Estimated by a model fitted to DFT

I4/mcm CoSn2(101) on Cmcm VB(111) was studied in surrogate r²SCAN+rVV10, where its work of separation W_sep equals 2.69 J/m².
Within surrogate r²SCAN+rVV10, rhombohedral Sr2NBr(10-14)/orthorhombic PbCl2(001) is found to have a work of separation W_sep of 0.69 J/m².
rock-salt CdO(100)/perovskite SrBiO3(10-1) was studied in surrogate r²SCAN+rVV10, where its work of separation W_sep equals 1.29 J/m².
rhombohedral PdCoO2(0001)/hexagonal Hf(0001) was studied in surrogate r²SCAN+rVV10, where its work of separation W_sep equals 6.2 J/m².
WC-type MoP(10-10)/hexagonal Zn(0001) was studied in surrogate r²SCAN+rVV10, where its work of separation W_sep equals 1.42 J/m².
Within surrogate r²SCAN+rVV10, cubic NbRuSb(110)/cubic CdS(110) is found to have a work of separation W_sep of 1.82 J/m².
Fm-3m Al(111) on I-42m Ag2ZnSnS4(103) was studied in surrogate r²SCAN+rVV10 (remark: this method failed a lab check: work of separation), where its work of separation W_sep equals 1.29 J/m².
cubic GeTe(110)/cubic SrMnO3(110) was studied in surrogate r²SCAN+rVV10, where its work of separation W_sep equals 0.84 J/m².
F-43m CuI(110) on Cmcm InVO4(010) was studied in surrogate r²SCAN+rVV10, where its work of separation W_sep equals 0.86 J/m².
bcc Cr(100)/hexagonal HfB2(10-11) was studied in surrogate r²SCAN+rVV10, where its work of separation W_sep equals 3.97 J/m².
Within surrogate r²SCAN+rVV10, tetragonal NbAs(101)/tetragonal WSi2(110) is found to have a work of separation W_sep of 2.91 J/m².
hexagonal Ta2GaC(0001)/6H SiC(0001)B was studied in surrogate r²SCAN+rVV10 (remark: this method failed a lab check: work of separation), where its work of separation W_sep equals 5.51 J/m².